- La3Sc6B3C4O10 (Cmcm): ML-DFT-r2SCAN C$_{44}$ 76.2 GPa
- Zn$_3$Mg$_8$La$_2$P$_{10}$ (No. 4): ML-DFT-r2SCAN electron effective mass along c 1.10 m_e
- GaHgLa$_3$Se$_7$ (No. 173): ML-r2SCAN+rVV10 longitudinal elastic wave velocity (v$_l$) 3.59 km s⁻¹
- ordered LiSrP$_{0.5}$As$_{0.5}$ (No. 187): ML-r2SCAN+rVV10 m$_n$* parallel to the (001) plane 0.47 m_e
- Ca4IrAu (C2/c): ML-DFT-r2SCAN product of electrical resistivity ρ and carrier mean free path λ 29.8 ×10⁻¹⁶ Ω m²
- Cu(001)–Ca-terminated orthorhombic perovskite-type CaTiO$_3$(010) interface: ML-r2SCAN+rVV10 (remark: this method failed a lab check) equilibrium contact angle 121 °
- MgHf$_2$SrC$_3$N$_2$ (No. 123): ML-r2SCAN+rVV10 650 nm reflectance 35.9 %
- CuPd(110)–anti-CdI2-type Ta$_2$C(01−12) interface: ML-r2SCAN+rVV10 (remark: this method failed a lab check) adhesion energy W$_{ad}$ (capped at twice the metal's surface energy) 3.82 J/m²